# Values estimated by a neural network for materials that may not exist (not simulated directly)

When Zn2AgCu (space group I-4m2) is calculated with ML-DFT-r2SCAN, the ω_p is 8.84 eV.

We ran ML-DFT-r2SCAN on IrRhSc (space group P3m1) and found that its ω_p is 4.91 eV.

When Ni12DyB6 (space group R-3m) is calculated with ML-DFT-r2SCAN, the r2SCAN plasma frequency is 3.18 eV.

We ran ML-DFT-r2SCAN on Ir2VSn (space group I4/mmm) and found that its ω_p is 3.11 eV.

When ZrScSiIr (space group P4/mmm) is calculated with ML-DFT-r2SCAN, the ω_p is 4.26 eV.

When LaYIr2W2 (space group Imma) is calculated with ML-DFT-r2SCAN, the ω_p is 3.75 eV.

When Sc2RuPd (space group P-3) is calculated with ML-DFT-r2SCAN, the ω_p is 3.38 eV.

We ran ML-DFT-r2SCAN on Al2Ti3Pt3 (space group P-62m) and found that its ω_p is 2.75 eV.

When Zr8C3As2N3 (space group P-3m1) is calculated with ML-DFT-r2SCAN, the ω_p is 3.18 eV.

When CuBe2RbGe (space group C2/c) is calculated with ML-r2SCAN, from the Fermi surface, the ⟨ħω_p⟩ is 2.87 eV.

We ran ML-DFT-r2SCAN on Mn10Y5S4O8 (space group P4/mmm) and found that its ω_p is 1.63 eV.

When AgPdHf (space group C2/m) is calculated with ML-DFT-r2SCAN, the ω_p is 4.08 eV.